Estimates for ideal, clean interfaces

ML-predicted r2SCAN+rVV10 run on hafnium disulfide (0001) on silicon disulfide (100) finished: work of separation = 0.16 J/m²